Output of a DFT surrogate for real and hypothetical materials:

1. Cm ScAl3N4(010) [wurtzite (11-20)] on Pm-3m FeNi3(100): ML-r2SCAN+rVV10 (remark: this method failed a lab check) work of separation 2.83 J/m²
2. cubic GaSb (100)/cubic RbI (100) interface: ML-r2SCAN+rVV10 (remark: this method failed a lab check) work of separation 0.26 J/m²
3. cubic LaH₂ (111)/tetragonal BiOF (001) interface: ML-r2SCAN+rVV10 (remark: this method failed a lab check) work of separation 1.05 J/m²
4. tetragonal SnO₂ (100)/monoclinic Cu₂SiSe₃ (010) interface: ML-r2SCAN+rVV10 (remark: this method failed a lab check) work of separation 1.00 J/m²
5. Fm-3m PbSe(100) on P63/mmc MoSe2(0001): ML-r2SCAN+rVV10 (remark: this method failed a lab check) work of separation 0.39 J/m²
6. orthorhombic MoGe₂ (100)/cubic Ge (111) interface, coincidence cell 3: ML-r2SCAN+rVV10 (remark: this method failed a lab check) work of separation 2.19 J/m²
7. tetragonal PtS (101)/monoclinic Ta₂O₅ (110) interface, coincidence cell 2: ML-r2SCAN+rVV10 (remark: this method failed a lab check) work of separation 0.87 J/m²
8. cubic perovskite RbGeI₃ (110)/orthorhombic Sr₂SnS₄ (010) interface: ML-r2SCAN+rVV10 (remark: this method failed a lab check) work of separation 0.37 J/m²
9. cubic antiperovskite Ca₃PN (110)/tetragonal AcOBr (001) interface: ML-r2SCAN+rVV10 (remark: this method failed a lab check) work of separation 0.30 J/m²
10. L12 Ni₃Si (110)/trigonal La₂O₂S (0001) interface, coincidence cell 2: ML-r2SCAN+rVV10 (remark: this method failed a lab check) work of separation 2.00 J/m²
11. tetragonal Ba₄Sb₂O (001)/trigonal SiO₂ (10-10) interface: ML-r2SCAN+rVV10 (remark: this method failed a lab check) work of separation 1.92 J/m²
12. tetragonal CuAl₂ (110)/cubic CaO (100) interface: ML-r2SCAN+rVV10 (remark: this method failed a lab check) work of separation 1.08 J/m²
13. cubic LiCl (100)/trigonal MgO₂H₂ (0001) interface: ML-r2SCAN+rVV10 (remark: this method failed a lab check) work of separation 0.22 J/m²
14. tetragonal BaTiO₃ (110)/tetragonal SnO (001) interface: ML-r2SCAN+rVV10 (remark: this method failed a lab check) work of separation 0.46 J/m²
15. cubic CdSe (110)/hexagonal NbB₂ (10-11) interface: ML-r2SCAN+rVV10 (remark: this method failed a lab check) work of separation 1.03 J/m²
16. orthorhombic CaTiO₃ (010)/fcc Cu (110) interface, coincidence cell 4: ML-r2SCAN+rVV10 (remark: this method failed a lab check) work of separation 1.46 J/m²
17. orthorhombic Ti₃B₄ (001)/rhombohedral RbLaO₂ (0001) interface: ML-r2SCAN+rVV10 (remark: this method failed a lab check) work of separation 0.24 J/m²
18. cubic Mg₂Sn (111)/hexagonal NbN (10-10) interface: ML-r2SCAN+rVV10 (remark: this method failed a lab check) work of separation 1.17 J/m²
19. bct In (110)/β-Ta₂N (0001) interface, coincidence cell 2: ML-r2SCAN+rVV10 (remark: this method failed a lab check) work of separation 3.01 J/m²
20. rhombohedral RbDyS₂ (0001)/cubic Mg₂Sn (111) interface: ML-r2SCAN+rVV10 (remark: this method failed a lab check) work of separation 0.21 J/m²
21. trigonal La₂O₃ (0001)/cubic FeNi₃ (100) interface: ML-r2SCAN+rVV10 (remark: this method failed a lab check) work of separation 1.88 J/m²
22. NaCl-type LaBi (100)/H-phase Ti₂AlN (0001) interface: ML-r2SCAN+rVV10 (remark: this method failed a lab check) work of separation 2.34 J/m²
23. hexagonal MoC (10-11)/delafossite PtCoO₂ (01-12) interface: ML-r2SCAN+rVV10 (remark: this method failed a lab check) work of separation 3.17 J/m²
24. WC-type ZrTe (10-11)/tetragonal ZnGeP₂ (100) interface: ML-r2SCAN+rVV10 (remark: this method failed a lab check) work of separation 1.95 J/m²
25. B3 BeTe (110)/cubic ThN (100) interface: ML-r2SCAN+rVV10 (remark: this method failed a lab check) work of separation 1.07 J/m²
26. body-centered cubic Li (110)/hexagonal Ta₂GaC (0001) interface: ML-r2SCAN+rVV10 (remark: this method failed a lab check) work of separation 2.33 J/m²
27. orthorhombic Ag₃Sn (100)/cubic C (111) interface: ML-r2SCAN+rVV10 (remark: this method failed a lab check) work of separation 3.16 J/m²
28. α-W (110)/orthorhombic Sc₂Te₃ (001) interface: ML-r2SCAN+rVV10 (remark: this method failed a lab check) work of separation 1.90 J/m²
29. I41md NbAs(101) on Pnma ScAlO3(110): ML-r2SCAN+rVV10 (remark: this method failed a lab check) work of separation 1.48 J/m²
30. chalcopyrite AgInTe₂ (001)/orthorhombic Ca₂Ge (100) interface: ML-r2SCAN+rVV10 (remark: this method failed a lab check) work of separation 1.52 J/m²
31. Fm-3m ErAs(100) on F-43m NiMnSb(111): ML-r2SCAN+rVV10 (remark: this method failed a lab check) work of separation 1.93 J/m²
32. P-3m1 PtS2(0001) on C2/m Nb6C5(11-1): ML-r2SCAN+rVV10 (remark: this method failed a lab check) work of separation 1.94 J/m²